{"formula": "LaHf2CuP4", "sg": "Cmcm", "xc": "ML-r2SCAN", "formation enthalpy [eV/atom]": -1.23}
{"formula": "Al3Co8Ni5Pt3", "sg": "I4/mmm", "xc": "ML-r2SCAN", "formation enthalpy [eV/atom]": -0.27}
{"formula": "Zr4Zn2O", "sg": "P4/mmm", "xc": "ML-r2SCAN", "formation enthalpy [eV/atom]": -0.96}
{"formula": "MnFe3Ca3TeO12", "sg": "P63/mmc", "xc": "ML-r2SCAN+U", "formation enthalpy [eV/atom]": -2.18}
{"formula": "AsRuAu3Se3", "sg": "P4/nmm", "xc": "ML-r2SCAN", "formation enthalpy [eV/atom]": -0.04}
{"formula": "CaLaGaTiO6", "sg": "R3", "xc": "ML-r2SCANh", "formation enthalpy [eV/atom]": -3.21}
{"formula": "Zr3Ge2", "sg": "P-6m2", "xc": "ML-r2SCAN", "formation enthalpy [eV/atom]": -0.86}
{"formula": "Cs2CuCl3", "sg": "C2/c", "xc": "ML-r2SCAN+rVV10", "formation enthalpy [eV/atom]": -1.77}
{"formula": "Sr3Sb2As4", "sg": "C2/m", "xc": "ML-r2SCAN+rVV10", "formation enthalpy [eV/atom]": -0.86}
{"formula": "CuAgAl2", "sg": "Cmmm", "xc": "ML-r2SCAN", "formation enthalpy [eV/atom]": -0.06}
{"formula": "MgVPdIn", "sg": "F-43m", "xc": "ML-r2SCAN", "formation enthalpy [eV/atom]": -0.30}
{"formula": "Mn6Nb6InSi5C6", "sg": "I-4m2", "xc": "ML-r2SCAN", "formation enthalpy [eV/atom]": -0.37}